Surrogate-model predictions for materials that may not exist (not calculations)

ML-r2SCAN+rVV10 run on Sb4GeS7 (space group P-3m1, #164) finished: mean electron mass = 0.267 m_e
ML-r2SCAN+rVV10 run on CoAl2Se4 (space group Fd-3m, #227) finished: mean electron mass = 1.44 m_e